glassy Te$_{0.33}$Se$_{0.28}$In$_{0.22}$Zr$_{0.17}$; ML-r2SCAN with HSE06's shift (remark: a learned potential made the glass; this method failed a lab check); predicted Tauc gap 1.12 eV
glassy silicon aluminum oxynitride (Si$_{0.91}$Al$_{0.09}$O$_{0.418}$N$_{1.024}$); ML-r2SCAN with HSE06's shift (remark: a learned potential made the glass; this method failed a lab check); predicted Tauc gap 4.89 eV
glassy B$_{0.83}$Ta$_{0.17}$O$_{x}$; ML-r2SCAN with HSE06's shift (remark: a learned potential made the glass; this method failed a lab check); predicted Tauc gap 5.43 eV
glassy S$_{0.59}$Te$_{0.29}$Ge$_{0.12}$; ML-r2SCAN with HSE06's shift (remark: a learned potential made the glass; this method failed a lab check); predicted Tauc gap 1.14 eV
glassy Te$_{0.38}$Se$_{0.28}$Ge$_{0.27}$Ga$_{0.07}$; ML-r2SCAN with HSE06's shift (remark: a learned potential made the glass; this method failed a lab check); predicted Tauc gap 0.78 eV
amorphous Y93Co7 oxide; ML-r2SCAN with HSE06's shift (remark: a learned potential made the glass; this method failed a lab check); predicted Tauc gap 4.38 eV
glassy Mg$_{0.36}$B$_{0.33}$W$_{0.31}$O$_{x}$; ML-r2SCAN with HSE06's shift (remark: a learned potential made the glass; this method failed a lab check); predicted Tauc gap 4.56 eV
amorphous Hf65Zr22Si13 oxynitride with 45% N; ML-r2SCAN with HSE06's shift (remark: a learned potential made the glass; this method failed a lab check); predicted Tauc gap 3.37 eV
glassy Zn$_{0.5}$Zr$_{0.22}$Sn$_{0.16}$W$_{0.12}$O$_{x}$; ML-r2SCAN with HSE06's shift (remark: a learned potential made the glass; this method failed a lab check); predicted Tauc gap 3.80 eV
amorphous Si80B20 oxynitride with 21% N; ML-r2SCAN with HSE06's shift (remark: a learned potential made the glass; this method failed a lab check); predicted Tauc gap 5.76 eV
glassy phosphorus lanthanum barium boron oxynitride (P$_{0.86}$La$_{0.08}$Ba$_{0.03}$B$_{0.03}$O$_{1.172}$N$_{0.782}$); ML-r2SCAN with HSE06's shift (remark: a learned potential made the glass; this method failed a lab check); predicted Tauc gap 5.35 eV
glassy Sn$_{0.64}$In$_{0.21}$Zn$_{0.09}$Al$_{0.06}$O$_{x}$; ML-r2SCAN with HSE06's shift (remark: a learned potential made the glass; this method failed a lab check); predicted Tauc gap 2.24 eV
glassy La$_{0.77}$Ti$_{0.23}$O$_{x}$; ML-r2SCAN with HSE06's shift (remark: a learned potential made the glass; this method failed a lab check); predicted Tauc gap 4.69 eV
amorphous S41Ge23Te36; ML-r2SCAN with HSE06's shift (remark: a learned potential made the glass; this method failed a lab check); predicted Tauc gap 0.99 eV
amorphous Mg75Sr16P9 oxide; ML-r2SCAN with HSE06's shift (remark: a learned potential made the glass; this method failed a lab check); predicted Tauc gap 4.58 eV
amorphous Ti61Sn23Ge11As5 oxide; ML-r2SCAN with HSE06's shift (remark: a learned potential made the glass; this method failed a lab check); predicted Tauc gap 3.98 eV
glassy Si$_{0.6}$B$_{0.24}$Ca$_{0.16}$O$_{x}$; ML-r2SCAN with HSE06's shift (remark: a learned potential made the glass; this method failed a lab check); predicted Tauc gap 7.09 eV
glassy Se$_{0.54}$Ge$_{0.24}$Te$_{0.22}$; ML-r2SCAN with HSE06's shift (remark: a learned potential made the glass; this method failed a lab check); predicted Tauc gap 1.27 eV
amorphous Al68Ta32 oxide; ML-r2SCAN with HSE06's shift (remark: a learned potential made the glass; this method failed a lab check); predicted Tauc gap 4.98 eV
glassy Te$_{0.55}$Ge$_{0.35}$In$_{0.1}$; ML-r2SCAN with HSE06's shift (remark: a learned potential made the glass; this method failed a lab check); predicted Tauc gap 0.43 eV
amorphous Sc46Ca40Hf14 oxynitride with 11% N; ML-r2SCAN with HSE06's shift (remark: a learned potential made the glass; this method failed a lab check); predicted Tauc gap 4.13 eV
glassy Ti$_{0.59}$Y$_{0.41}$O$_{x}$; ML-r2SCAN with HSE06's shift (remark: a learned potential made the glass; this method failed a lab check); predicted Tauc gap 4.30 eV
glassy Al$_{0.56}$Si$_{0.23}$B$_{0.21}$O$_{x}$; ML-r2SCAN with HSE06's shift (remark: a learned potential made the glass; this method failed a lab check); predicted Tauc gap 6.36 eV
glassy As$_{0.3}$Te$_{0.26}$Se$_{0.24}$Ba$_{0.2}$; ML-r2SCAN with HSE06's shift (remark: a learned potential made the glass; this method failed a lab check); predicted Tauc gap 1.30 eV